Learned estimates of DFT results

Q: What does ML-r²SCAN give for a-SiO$_2$-Y$_2$O$_3$-Al$_2$O$_3$ (molar ratio 80.2:12.6:7.2) (remark: a learned potential made the glass)?
A: The estimated gap with tail states is 4.74 eV.

Q: What does ML-r²SCAN+rVV10 give for PdCrSe$_3$ (palladium chromium selenide) (P3, #143)?
A: The estimated electronic band gap is 0.00 eV.

Task: estimate the ML-r²SCAN with HSE06's shift result for a-Zr$_{0.3}$Si$_{0.28}$La$_{0.28}$Al$_{0.14}$O$_{1.11}$N$_{0.45}$ (remark: a learned potential made the glass; this method failed a lab check).
Answer: estimated optical band gap (Tauc) 3.89 eV

Q: What does ML-r²SCAN give for Ce$_2$CuSbS$_5$ (Ima2, #46)?
A: The direction-averaged phonon thermal conductivity of the isotopically pure crystal at 300 K from the Boltzmann transport equation with r2SCAN is 0.98 W m⁻¹ K⁻¹.